Surrogate-model predictions

Task: estimate the ML-estimated HSE06 hybrid DFT result for the lanthanum-silicon pair (La_Be–Si_O) in wurtzite beryllium oxide.
Answer: binding energy (positive if they attract) (La_Be(+1) + Si_O(+6) → La_Be–Si_O(+7)) -1.17 eV

Q: What does estimated HSE06 hybrid DFT give for a substitutional Na impurity at the Sc site neighboring a substitutional C impurity at the O site in cubic scandia?
A: The binding energy (positive if they attract) (Fermi level at mid-gap) is 2.92 eV.

Task: estimate the ML-HSE06 hybrid DFT result for the boron-iron pair (B_Hf–Fe_Zr) in ordered Hf0.5Zr0.5O2 [Pc] (ordered alloy phase).
Answer: binding energy (positive if they attract) (Fermi level at the conduction band's bottom) -0.69 eV

Task: estimate the ML-HSE06 hybrid DFT result for interstitial C next to interstitial N in C [Fd-3m].
Answer: binding energy (positive if they attract) (C_i(0) + N_i(+1) → C_i–N_i(+1)) 5.06 eV